Predictions of a model fitted to DFT for real and hypothetical materials (not first-principles results).

ML-r2SCAN+rVV10 with HSE06 band edges gives the cubic CdTe(100)/cubic AlP(100) heterointerface a valence offset (film less substrate) of 0.69 eV.
ML-r2SCAN+rVV10 with HSE06 band edges gives hexagonal PtSn(10$\bar{1}$0) deposited on cubic BeS(110), lattice match 2 (remark: this method failed a lab check) an electron barrier of 1.64 eV.
ML-HSE06 predicts that ordered Sr$_{0.25}$Ca$_{0.75}$ in P6$_3$/mmc has an estimated band gap of 0.00 eV.
ML-r2SCAN predicts that amorphous HfO$_2$ with a crystalline PtMo metal gate (remark: a learned potential made the glass; this method failed a lab check) has an effective work function of 4.47 eV.
ML-r2SCAN gives Cr$_3$Pd$_{12}$Ge (chromium palladium germanide) in P4/mmm a plasma frequency of 3.09 eV.
ML-r2SCAN+rVV10 with HSE06 band edges gives the triclinic HfZrO$_4$(001) [baddeleyite (001)]/cubic SrO(100) heterointerface, lattice match 2 a valence offset (film less substrate) of -0.67 eV.
ML-r2SCAN with HSE06 band edges gives an indium vacancy defect in Ba$_2$InGaO$_5$ (barium indium gallium oxide) in Imma (in the growth environment that most promotes this defect) (remark: further charges may be stable) a formation energy with Fermi level in mid gap of 2.54 eV.
ML-r2SCAN+rVV10 with HSE06 band edges predicts that hexagonal Hf$_5$Al$_3$N(10$\bar{1}$0) deposited on orthorhombic Sr$_3$GeO(100) (remark: this method failed a lab check) has an electron barrier of 0.60 eV.
ML-r2SCAN predicts that CsCuCoF$_6$ (cesium copper cobalt fluoride) in C2/c has a shear modulus of 16.9 GPa.
ML-r2SCAN gives TaV2 on β-Ga2O3(100) an interface energy of -1.38 J/m².
ML-r2SCAN predicts that Sc$_3$La$_5$O$_{12}$ (scandium lanthanum oxide) in Ia$\bar{3}$d (remark: without LO-TO splitting) has a highest zone-center phonon of 664 cm⁻¹.
ML-r2SCAN+rVV10 gives amorphous Y68Co32 oxide (remark: a learned potential made the glass) a Young's modulus of 108 GPa.
ML-RPBE predicts that the (100) face of KDyHfO$_4$ (potassium dysprosium hafnium oxide) in C2/m has an adsorption energy of H by RPBE of 1.39 eV.
ML-RPBE gives the (101) face of intermetallic Ca$_2$Pd in I4/mcm an adsorption energy of O by RPBE of -2.18 eV.
ML-HSE06 predicts that Rb$_3$CoSe$_2$S in R3m has an electronic permittivity of 4.20.
an ML model of a dielectric-dependent hybrid + SOC gives an YScO$_3$/SrSn$_{0.5}$Ti$_{0.5}$O$_3$ heterostructure, (001) orientation, at the in-plane lattice constant of Sr$_{0.5}$Pb$_{0.5}$TiO$_3$ (remark: this method failed a lab check) a hole barrier from the first layer into the second of 0.38 eV.